| Compound | Method | Remark | Work of separation per unit area [J/m^2] |
|---|---|---|---|
| cementite-type Cr3C(001)/tetragonal CuAu(001) | ML-r2SCAN+rVV10 | this method failed a lab check | 4.57 |
| rhombohedral RbLaSe2(0001)/tetragonal Sr4As2O(001) | ML-r2SCAN+rVV10 | this method failed a lab check | 0.32 |
| MAX-phase V2GaC(0001)/tetragonal KrF2(101) | ML-r2SCAN+rVV10 | this method failed a lab check | 5.98 |
| rhombohedral MoS2(0001)/L21 Co2FeGa(111) | ML-r2SCAN+rVV10 | this method failed a lab check | 1.70 |
| trigonal PtS2(0001)/orthorhombic GeSe(100) | ML-r2SCAN+rVV10 | this method failed a lab check | 0.37 |
| orthorhombic SrHfO3(001)/cubic CoSi2(111) | ML-r2SCAN+rVV10 | this method failed a lab check | 1.92 |
| hexagonal WN(10-10)/trigonal HfS2(0001) | ML-r2SCAN+rVV10 | this method failed a lab check | 0.37 |
| orthorhombic Sb2S3(100)/fcc Ni(111), fit 2 | ML-r2SCAN+rVV10 | this method failed a lab check | 1.79 |
| P-4m2 CdZnTe2(001) [zincblende (100)] on Fm-3m YN(100) | ML-r2SCAN+rVV10 | this method failed a lab check | 0.86 |
| rhombohedral Pt2Te3(0001)/rhombohedral InGaZnO4(11-20) | ML-r2SCAN+rVV10 | this method failed a lab check | 0.49 |
| F-43m AlP(110) on Ibam SiSe2(100) | ML-r2SCAN+rVV10 | this method failed a lab check | 0.19 |
| P3121 AlPO4(0001) on Fm-3m CaSe(100) | ML-r2SCAN+rVV10 | this method failed a lab check | 1.32 |
| cubic ScF3(110)/tetragonal Ba3In2O6(001) | ML-r2SCAN+rVV10 | this method failed a lab check | 0.98 |
| α-Al(111)/C-type Lu2O3(100) | ML-r2SCAN+rVV10 | this method failed a lab check | 1.33 |
| δ-Ni2Si(001)/trigonal Te(10-10) | ML-r2SCAN+rVV10 | this method failed a lab check | 1.88 |
| tetragonal Sn(100)/hexagonal Pt2B(0001) | ML-r2SCAN+rVV10 | this method failed a lab check | 2.70 |
| Chevrel-phase Mo3Te4(01-12)/cubic GaAs(100), fit 2 | ML-r2SCAN+rVV10 | this method failed a lab check | 0.73 |
| Im-3 IrP3(100) on Pnma CaSnO3(001) | ML-r2SCAN+rVV10 | this method failed a lab check | 1.80 |
| Pnma Ca2Sn(100) on P-4m2 AlGaAs2(100) [zincblende (110)] | ML-r2SCAN+rVV10 | this method failed a lab check | 1.15 |
| tetragonal CaHCl(001)/cubic SrTe(100) | ML-r2SCAN+rVV10 | this method failed a lab check | 0.32 |
| bcc V(111)/orthorhombic AlGaN2(010) [wurtzite (10-10)], fit 4 | ML-r2SCAN+rVV10 | this method failed a lab check | 3.44 |
| I-42m Cu2ZnGeSe4(101) on Fm-3m Cs2PtCl6(110) | ML-r2SCAN+rVV10 | this method failed a lab check | 0.28 |
| rhombohedral MoB2(10-14)/orthorhombic BaTiO3(010) | ML-r2SCAN+rVV10 | this method failed a lab check | 1.49 |
| P-3m1 HfS2(0001) on Pm-3m CsPbBr3(100) | ML-r2SCAN+rVV10 | this method failed a lab check | 0.23 |